Surrogate-model predictions

crystal & space group & system & theory & migration barrier [eV] \\
\hline
fcc nickel & - & vacancy-assisted diffusion of substitutional Sc on Ni sites & ML-estimated DFT-r2SCAN & 1.36 \\
hcp titanium & - & vacancy-assisted diffusion of substitutional Sr on Ti sites & surrogate DFT-r2SCAN & 1.11 \\
diamond-cubic carbon & - & interstitial vanadium diffusion, q=+3 & estimated DFT-r2SCAN & 2.52 \\
rutile germanium(IV) oxide & - & interstitial Be diffusion, q=+2 & ML-predicted DFT-r2SCAN & 0.63 \\
polar orthorhombic hafnium(IV) oxide & - & interstitial Ni diffusion, q=+1 & estimated DFT-r2SCAN & 1.68 \\
fluorite-type nickel disilicide & - & vacancy-assisted diffusion of substitutional F on Ni sites & ML-predicted DFT-r2SCAN & 2.77 \\
Si2N2O & Cmc21 & W migration by the interstitial mechanism, orthorhombic, charge +3 & ML-predicted DFT-r2SCAN & 1.18 \\
4H-carborundum & - & interstitial Sn diffusion, q=-2 & ML-predicted DFT-HSE06 & 2.02 \\
TaC & Fm-3m & F migration by the interstitial mechanism, rock-salt & ML-estimated DFT-r2SCAN & 1.33 \\
rock-salt magnesium monoxide & - & vacancy-assisted diffusion of substitutional Te on O sites, q=0 & ML-predicted DFT-HSE06 & 4.7 \\
bixbyite yttrium sesquioxide & - & interstitial Cu diffusion, q=+2 & ML-DFT-HSE06 & 0.94 \\
bixbyite scandium sesquioxide & - & interstitial Mo diffusion, q=+1 & ML-DFT-r2SCAN & 1.99 \\
zinc-blende indium monophosphide & - & interstitial He diffusion, q=0 & surrogate DFT-r2SCAN & 0.87 \\
anatase titanium(IV) oxide & - & interstitial Pt diffusion, q=+4 & surrogate DFT-r2SCAN & 1.85 \\
cuprite red copper oxide & - & interstitial Te diffusion, q=+4 & ML-DFT-r2SCAN & 1.05 \\
zinc-blende gallium monophosphide & - & vacancy-assisted diffusion of substitutional Nb on Ga sites, q=-2 & ML-DFT-r2SCAN & 2.18 \\
β-gallium sesquioxide & - & vacancy-assisted diffusion of substitutional Li on Ga sites, q=-5 & ML-predicted DFT-r2SCAN & 1.62 \\
rhombohedral lanthanum aluminium oxide & - & interstitial N diffusion, q=+3 & ML-predicted DFT-HSE06 & 1.19 \\
ZrSiO4 & I41/amd & Sn migration by the interstitial mechanism, zircon-type, charge +4 & ML-estimated DFT-r2SCAN & 1.39 \\
zinc-blende gallium(III) antimonide & - & interstitial Pd diffusion, q=0 & ML-DFT-HSE06 & 0.24 \\
tetragonal zirconium(IV) oxide & - & interstitial Ti diffusion, q=+4 & estimated DFT-r2SCAN & 2.5 \\
La2O3 & P-3m1 & P migration by the vacancy mechanism, hexagonal, on O's site, paired with a vacancy of O, charge -1 & estimated DFT-r2SCAN & 2.86 \\
diamond-cubic germanium & - & interstitial Mn diffusion, q=+1 & estimated DFT-r2SCAN & 0.34 \\
tetragonal tin(II) oxide & - & interstitial Sb diffusion, q=-1 & ML-estimated DFT-HSE06 & 0.76 \\
diamond-cubic elemental silicon & - & interstitial Au diffusion, q=-1 & estimated DFT-r2SCAN & 0.5 \\
rock-salt titanium(IV) carbide & - & vacancy-assisted diffusion of substitutional Ni on C sites & surrogate DFT-r2SCAN & 4.64 \\
α-quartz silicon(IV) oxide & - & interstitial B diffusion, q=+1 & ML-estimated DFT-HSE06 & 1.69 \\
fcc copper & - & vacancy-assisted diffusion of substitutional Sc on Cu sites & ML-DFT-r2SCAN & 0.85 \\
ZnO & P63mc & In migration by the interstitial mechanism, wurtzite, charge +1 & surrogate DFT-r2SCAN & 0.78 \\
zinc-blende aluminium arsenide & - & interstitial Si diffusion, q=-1 & surrogate DFT-r2SCAN & 0.87 \\
rutile tin(IV) oxide & - & interstitial Sb diffusion, q=-1 & estimated DFT-HSE06 & 0.71 \\
zinc-blende boron nitride & - & interstitial Pd diffusion, q=0 & estimated DFT-r2SCAN & 1.04 \\